Machine-learning estimates, not calculations

{"compound": "monoclinic hafnium(IV) oxide", "system": "Ba substituting for Hf paired with the Cr interstitial (Ba_Hf–Cr_i)", "method": "ML-estimated HSE06", "binding energy (positive if they attract) (Ba_Hf(-2) + Cr_i(0) → Ba_Hf–Cr_i(-2)) [eV]": 0.43}
{"compound": "zinc-blende carborundum", "system": "Bi substituting for C paired with the K interstitial (Bi_C–K_i)", "method": "estimated HSE06", "binding energy (positive if they attract) (Fermi level at mid-gap) [eV]": -0.21}